Machine-learning estimates, not calculations

Fm-3m Rh(100) on Fm-3m PaAs(100); surrogate r2SCAN+rVV10; ideal work of separation: 4.8 J/m^2
R-3m RbLaS2(0001) covered by P63/mmc CuAlO2(10-10); surrogate r2SCAN+rVV10; ideal work of separation: 0.26 J/m^2
Fd-3m NdPt2(111) on P63/mmc WS2(0001); surrogate r2SCAN+rVV10 (remark: this method failed a lab check: work of separation); ideal work of separation: 1.27 J/m^2
P4/nmm LaCuOS(102) covered by Pn-3m Ag2O(110); surrogate r2SCAN+rVV10; ideal work of separation: 1.5 J/m^2
P-3m1 TiTe2(0001) on F-43m BP(100); surrogate r2SCAN+rVV10 (remark: this method failed a lab check: work of separation); ideal work of separation: 0.91 J/m^2
Rh(111) in contact with TaN-terminated ε-Fe2N-structured Ta2N(11−21); surrogate r2SCAN+rVV10 (remark: this method has passed no lab check, and failed one on pairs that react); ideal work of separation: 5.2 J/m^2
Fm-3m CoSi2(111) on Pmmn Cu3Al(001); surrogate r2SCAN+rVV10; ideal work of separation: 2.64 J/m^2
P63/mcm Nb5N6(0001) on Pmmn Ag3Sn(100); surrogate r2SCAN+rVV10; ideal work of separation: 1.96 J/m^2
Pnma PrScO3(100) covered by I4/mcm Cr5B3(101); surrogate r2SCAN+rVV10 (remark: this method failed a lab check: work of separation); ideal work of separation: 2.44 J/m^2
Ba(110) in contact with rock salt-structured VC(001); surrogate r2SCAN+rVV10 (remark: this method has passed no lab check, and failed one on pairs that react); ideal work of separation: 1.61 J/m^2
P42/m La2Pd2O5(110) covered by P42/mnm TaO2(100); surrogate r2SCAN+rVV10 (remark: this method failed a lab check: work of separation); ideal work of separation: 1.53 J/m^2
I4/mcm Zr2Ni(110) on Fd-3m ZrMo2(111); surrogate r2SCAN+rVV10; ideal work of separation: 5.4 J/m^2